Machine-learning estimates, not calculations

Calculations on a film of hexagonal Sc5Si3(0001) on cubic CoGa(111) with estimated r2SCAN+rVV10 yield an ideal work of separation of 3.8 J m-2.
Calculations on a film of cubic YZn(110) on cubic Ir3Ge7(110) with estimated r2SCAN+rVV10 yield an ideal work of separation of 2.9 J m-2.
Calculations on a film of orthorhombic HfSi(210) on tetragonal Hf3Ge2(100) with estimated r2SCAN+rVV10 yield an ideal work of separation of 2.8 J m-2.
With estimated r2SCAN+rVV10, we obtain for a film of hexagonal Nb3Te4(10-10) on rhombohedral Sb(01-15) an ideal work of separation of 0.7 J m-2.
Calculations on a film of hexagonal Nb2AlC(0001) on orthorhombic Zn2SnO4(011) [spinel (111)] with estimated r2SCAN+rVV10 (remark: this method failed a lab check: work of separation) yield an ideal work of separation of 4.4 J m-2.
Calculations on a film of CsCl-type HoHg(110) on eulytite-type Bi4Ge3O12(100) with estimated r2SCAN+rVV10 (remark: this method failed a lab check: work of separation) yield an ideal work of separation of 2.7 J m-2.
Calculations on a film of cubic Ir(110) on monoclinic SrAl4O7(001) with estimated r2SCAN+rVV10 (remark: this method failed a lab check: work of separation) yield an ideal work of separation of 2.2 J m-2.
Calculations on Pm-3m Cu3Au(100) on P21/m HfSe3(001) with estimated r2SCAN+rVV10 (remark: this method failed a lab check: work of separation) yield an ideal work of separation of 1.4 J m-2.
With estimated r2SCAN+rVV10, we obtain for Fd-3m HfW2(100) on F-43m NiMnSb(111) an ideal work of separation of 4.4 J m-2.
With estimated r2SCAN+rVV10, we obtain for the La(001)/Mo2C(111) (ζ-Fe2N structure) interface (remark: this method has passed no lab check, and failed one on pairs that react) an ideal work of separation of 3.1 J m-2.
With estimated r2SCAN+rVV10, we obtain for the CuZn(110)/CaO(110) (rock salt structure) interface (remark: this method failed a lab check: a work of adhesion's change between two substrates) an ideal work of separation of 1.4 J m-2.
With estimated r2SCAN+rVV10, we obtain for Ir(001) on Mo2C(101) (ζ-Fe2N structure) (remark: this method has passed no lab check, and failed one on pairs that react) an ideal work of separation of 5.1 J m-2.
Calculations on a film of 1:2 ordered perovskite Ba3MgNb2O9(01-11) on orthorhombic BaTiO3(100) with estimated r2SCAN+rVV10 yield an ideal work of separation of 2.9 J m-2.
With estimated r2SCAN+rVV10, we obtain for a film of rhombohedral Pd20Te7(11-20) on trigonal MgI2(01-11) (remark: this method failed a lab check: work of separation) an ideal work of separation of 0.6 J m-2.
With estimated r2SCAN+rVV10, we obtain for the Sr(001)/Pd2Si(10−11) (Fe2P structure) interface (remark: this method has passed no lab check, and failed one on pairs that react) an ideal work of separation of 2 J m-2.
Calculations on a film of hexagonal Mg(0001) on rhombohedral SbI3(01-12) with estimated r2SCAN+rVV10 (remark: this method failed a lab check: work of separation) yield an ideal work of separation of 1.1 J m-2.
Calculations on Fm-3m HgF2(111) on R-3m TlBiTe2(0001) with estimated r2SCAN+rVV10 yield an ideal work of separation of 0.6 J m-2.
Calculations on a film of orthorhombic BaZnOS(110) on monoclinic Cu2SnS3(010) with estimated r2SCAN+rVV10 yield an ideal work of separation of 1 J m-2.
Calculations on Fm-3m YP(100) on Pnma CaZrO3(010) with estimated r2SCAN+rVV10 (remark: this method failed a lab check: work of separation) yield an ideal work of separation of 1.9 J m-2.
Calculations on a film of tetragonal MnAl(001) on C15 MgCu2(110) with estimated r2SCAN+rVV10 yield an ideal work of separation of 3.1 J m-2.
With estimated r2SCAN+rVV10, we obtain for a film of WC-type MoP(0001) on cubic BaF2(111) (remark: this method failed a lab check: work of separation) an ideal work of separation of 0.8 J m-2.
Calculations on a film of tetragonal TiAl(110) on chalcopyrite-type CuPN2(110) with estimated r2SCAN+rVV10 (remark: this method failed a lab check: work of separation) yield an ideal work of separation of 3 J m-2.
Calculations on a film of bcc Cs(110) on β′-TaRu(101) with estimated r2SCAN+rVV10 yield an ideal work of separation of 0.9 J m-2.
Calculations on I4/mmm Pt2Si(100) on Pnma PdSi(101) with estimated r2SCAN+rVV10 yield an ideal work of separation of 2.6 J m-2.
With estimated r2SCAN+rVV10, we obtain for a film of trigonal TiTe2(0001) on orthorhombic Ca2Si(100) (remark: this method failed a lab check: work of separation) an ideal work of separation of 0.9 J m-2.
Calculations on a film of cubic RhSi(100) on L12 NbRh3(111) with estimated r2SCAN+rVV10 yield an ideal work of separation of 4.2 J m-2.
Calculations on the Fe(110)/LaGaO3(120) (orthorhombic perovskite structure) interface with estimated r2SCAN+rVV10 (remark: this method failed a lab check: a work of adhesion's change between two substrates) yield an ideal work of separation of 1.7 J m-2.
Calculations on a film of β-Ta2N(0001) on α-Th(111) with estimated r2SCAN+rVV10 yield an ideal work of separation of 3.5 J m-2.
With estimated r2SCAN+rVV10, we obtain for a film of α-MoGe2(001) on rhombohedral BaNiF6(11-20) (remark: this method failed a lab check: work of separation) an ideal work of separation of 2.6 J m-2.
With estimated r2SCAN+rVV10, we obtain for C2/c Nb2O5(100) on P3121 AlPO4(10-10) an ideal work of separation of 1.2 J m-2.
With estimated r2SCAN+rVV10, we obtain for a film of β-YSF(10-10) on rhombohedral KTbS2(10-14) an ideal work of separation of 0.5 J m-2.
With estimated r2SCAN+rVV10, we obtain for a film of cubic Ba3SnO(110) on monoclinic SrGa4O7(001) (remark: this method failed a lab check: work of separation) an ideal work of separation of 1.2 J m-2.